Machine-learning estimates for real and hypothetical materials

ML-DFT (r2SCAN) run on tetragonal LaZn4Si [#141] finished: optical reflectivity R at 633 nm = 59.2 %